These calculated values have been blurred a little, so none is exact

With approximate HSE06, we obtain for substitutional Si on the Ga sublattice next to a Zn atom occupying a Ga site in β-Ga2O3 a location of ε(+1/0) above the valence band edge of 0.89 eV.
With approximate HSE06, we obtain for a nearest-neighbor pair of aluminum on the hafnium site and aluminum at a hafnium site in Hf0.5Zr0.5O2 in hafnia's polar orthorhombic form, with Hf and Zr in alternate (001) planes (remark: the host may rearrange around Al_Hf–Al_Hf(0)) a distance of the 0/-2 level below the conduction band of 3.79 eV.
With approximate HSE06, we obtain for a single N vacancy adjacent to a single Si atom replacing Al in wurtzite AlN a E_C − ε(+1/0) of 1.73 eV.
With approximate HSE06, we obtain for an O_N substitution next to substitutional silicon on the gallium sublattice in wurtzite GaN a binding energy in the neutral charge state of -0.2 eV.
Calculations on Al on Zr's site next to Si on Zr's site in monoclinic ZrO2 (space group P21/c) with approximate HSE06 (remark: the host may rearrange around Al_Zr–Si_Zr(+2); the host may rearrange around Al_Zr(+1)) yield a binding energy for E_F pinned at the host's own trapped hole's level of 0.73 eV.
With approximate r2SCAN, we obtain for N_O with a neighbouring V_O [+1] in BeO (wurtzite) a migration energy (within the (0 0 1) plane) of 2.4 eV.
With approximate HSE06, we obtain for Au atom at an interstitial site, q = +1 in bulk 2H-MoS2 (remark: r2SCAN's barrier changed by -0.11 eV from the smaller supercell to the larger, so it may not be converged in the cell's size) a migration barrier (within the (0 0 1) plane) of 0.24 eV.
With approximate HSE06, we obtain for one Mg atom in place of a host Hf atom next to Sr on the Hf sublattice in monoclinic HfO2 (remark: the host may rearrange around Mg_Hf–Sr_Hf(-2)) a binding energy (positive if they attract) (Mg_Hf(0) + Sr_Hf(-2) → Mg_Hf–Sr_Hf(-2)) of 1.17 eV.
Calculations on a vacancy on the Al site in theta-Al2O3 (space group C2/m) with approximate HSE06 (remark: the host may rearrange around v_Al(+1)) yield a transition level above valence band (+1/0) of 0.8 eV.
Calculations on F on the O sublattice next to the F-on-O substitution in wurtzite ZnO with approximate HSE06 yield a binding energy associated with F_O(+1) + F_O(+1) → F_O–F_O(+2) of -0.77 eV.
With approximate HSE06, we obtain for interstitial Sb diffusion in TiO2 (space group P42/mnm) (rutile, charge +5) (remark: r2SCAN's barrier changed by -0.58 eV from the smaller supercell to the larger, so it may not be converged in the cell's size) an energy barrier for diffusion (excluding formation) (within the (0 0 1) plane) of 1.24 eV.
Calculations on the nearest-neighbour pair of a single P atom replacing Si and O substituting for C in 4H-SiC with approximate HSE06 yield a transition level for +3/+2 relative to the VBM of -0.13 eV.
With approximate HSE06, we obtain for a complex of a vacancy left by a missing C atom and the Sn-on-C substitution at nearest-neighbour separation in diamond a +1/0 ionization level above the VBM of 0.78 eV.
Calculations on interstitial Hf atoms in the +2 charge state in BN (space group F-43m) (zinc-blende) with approximate r2SCAN yield a migration barrier (in all three dimensions) of 3.81 eV.
Calculations on Te substituting for Si beside Au on the Si site in silicon with approximate HSE06 yield a binding energy (Fermi level at the conduction band's bottom) of 1.8 eV.
Calculations on H at an interstitial site directly beside the V_S defect in bulk 2H-WS2 with approximate HSE06 yield a binding energy of the pair in charge state 0 of 2.27 eV.
With approximate r2SCAN, we obtain for the interstitial B atom in charge state +3 in bixbyite Y2O3 a migration energy (in all three dimensions) of 2.57 eV.
With approximate r2SCAN, we obtain for S_As with a neighbouring V_As, q = -2 in GaAs (zinc-blende) a migration barrier (in all three dimensions) of 3.31 eV.
Calculations on Mo on In's site next to interstitial O in bixbyite In2O3 with approximate HSE06 yield a complex binding energy for total charge +1 of 1.99 eV.
With approximate HSE06, we obtain for the nearest-neighbour configuration of the S-on-O substitution and the F_i defect in α-quartz SiO2 (remark: F_i can rearrange into a lower defect) a binding energy (positive if they attract) (S_O(0) + F_i(0) → S_O–F_i(0)) of 2.48 eV.
With approximate HSE06, we obtain for a nearest-neighbor pair of an oxygen interstitial and a silicon vacancy in zinc-blende SiGe (space group F-43m) (an ordered alloy) (remark: v_Si–O_i(0) can rearrange into a lower defect; v_Si–O_i(-1) can rearrange into a lower defect) a 0/-1 thermodynamic level (from VBM) of 0.78 eV.
With approximate HSE06, we obtain for the Al_Si substitutional defect in the first coordination shell of H at an interstitial site in zircon, ZrSiO4 an energy of the +1/0 transition below the conduction band bottom of 6.58 eV.
With approximate HSE06, we obtain for Y substituting for Ge with Si on the Ge sublattice as its nearest neighbour in quartz-type GeO2 (remark: Si_Ge–Y_Ge can rearrange into a lower defect; Y_Ge can rearrange into a lower defect) a binding energy of the 0 complex of 0.35 eV.
With approximate HSE06, we obtain for F on the O site next to P at a Si site in HfSiO4 (space group I41/amd) a charge-conserving binding energy for F_O(+1) + P_Si(+1) → F_O–P_Si(+2) of -1.45 eV.
With approximate HSE06, we obtain for a C_N substitution next to oxygen substituting for nitrogen in β-Si3N4 (remark: C_N–O_N(-1) has rearranged away from the named sites; the host may rearrange around C_N–O_N(-1)) a 0/-1 level relative to the VBM of 4.67 eV.
With approximate HSE06, we obtain for F occupying one O site as a nearest neighbour of a vacancy left by a missing Mg atom in periclase (MgO) a +2/+1 charge-state transition energy above the VBM of -0.17 eV.